Estimates, from a fitted model

Columns: ML-estimated isotropic shear modulus [GPa]; ML-estimated Debye temperature [K]; ML-estimated Young's modulus E [GPa]; ML-estimated formation energy [eV/at.]
Cl2Co7O16P4 is 40.0 454 103 -1.95
Ba2Bi0.8Sb1.2Te3O2 is 20.3 181 51 -1.51
As3W5 is 96 325 250 -0.03
S7Sm2Zr2 is 40.1 314 100 -2.08
La0.5Pr0.5 is 15.0 146 38.5 -0.06
RbTe2Tl is 10.0 124 24.9 -0.62
Si0.9Ge0.1C is 188 1046 430 -0.33
TaAs0.6308P0.1992 is 92 325 236 -0.65